Estimates for ideal, clean interfaces

Q: What does surrogate r²SCAN+rVV10 give for the Bi2Se3 (0001)/wurtzite CuI (11-20) interface?
A: The work of separation per unit area is 0.18 J m⁻².

Task: estimate the surrogate r²SCAN+rVV10 result for the Cu (111)/GeS (100) interface (remark: this method failed a lab check: work of separation).
Answer: work of separation per unit area 1.17 J m⁻²